A fitted model's guesses for materials that may not exist (not first-principles results).

* glassy Nb0.75Zr0.16La0.09Ox: ML-DFT (r2SCAN) (remark: a learned potential made the glass) total dielectric constant (electronic + ionic) 24
* MgSe1−xTex (x = 0.8125)/ZnxCd1−xTe (x = 0.25) heterostructure, coherently strained to (001)-oriented CdTe: ML-HSE06 with spin–orbit coupling (remark: this method failed a lab check) valence band offset E_v(MgSe0.1875Te0.8125) − E_v(Zn0.25Cd0.75Te) -0.7 eV
* glassy Zn0.5Ga0.3Nb0.2Ox: ML-r²SCAN+rVV10 (remark: a learned potential made the glass) elastic modulus 89 GPa
* Al2Ga2Zn11CdS16Cl4 in P-4: ML-r²SCAN+rVV10 E_f -1.0 eV per atom